Q: What does ML-r2SCAN give for PtZn$_{8}$ in I4/mmm?
A: The elastic tensor component C$_{12}$ is 86 GPa.

Q: What does ML-r2SCAN give for Hf2ZrAs2 in P4/mbm?
A: The elastic tensor component C$_{12}$ is 95 GPa.

Task: estimate the ML-r2SCAN result for La$_{2}$Zn$_{2}$Sn in P4/mbm.
Answer: elastic tensor component C$_{12}$ 41 GPa

Q: What does ML-r2SCAN give for Eu2V2CrS4O6 in P1?
A: The elastic tensor component C$_{12}$ is 45 GPa.

Task: estimate the ML-r2SCAN result for PtAu$_{2}$Sn$_{8}$ in P321.
Answer: elastic tensor component C$_{12}$ 55 GPa

Task: estimate the ML-r2SCAN result for Al$_{2}$Ga$_{2}$CuO$_{7}$ in Cmmm.
Answer: elastic tensor component C$_{12}$ 108 GPa

Q: What does ML-r2SCAN give for La3Pu2V5Ru5O5 in Cmm2?
A: The elastic tensor component C$_{12}$ is 96 GPa.

Task: estimate the ML-r2SCAN result for Y$_{2}$PdZn$_{6}$ in C2/m.
Answer: elastic tensor component C$_{12}$ 68 GPa

Q: What does ML-r2SCAN give for In7Cr9O24 in Cm?
A: The elastic tensor component C$_{12}$ is 130 GPa.

Q: What does ML-r²SCAN+U give for Mn$_{2}$NbV$_{3}$(PO$_{4}$)$_{6}$ in P1?
A: The elastic tensor component C$_{12}$ is 108 GPa.

Q: What does ML-r2SCAN give for CaYTe$_{2}$Ga$_{2}$ in P-3m1?
A: The elastic tensor component C$_{12}$ is 35 GPa.

Q: What does ML-r2SCAN give for TbB in Cmcm?
A: The elastic tensor component C$_{12}$ is 23 GPa.

Q: What does ML-r²SCAN+rVV10 give for Ag$_{2}$MnSe$_{3}$S in Pmn2$_{1}$?
A: The elastic tensor component C$_{12}$ is 46 GPa.

Task: estimate the ML-r2SCAN result for Pb5Zr4TiO15 in Cm.
Answer: elastic tensor component C$_{12}$ 91 GPa

Q: What does ML-r2SCAN give for MgTiCoIr in F-43m?
A: The elastic tensor component C$_{12}$ is 122 GPa.

Q: What does ML-r2SCAN give for CsBS$_{2}$O$_{8}$ in P4/ncc?
A: The elastic tensor component C$_{12}$ is 12 GPa.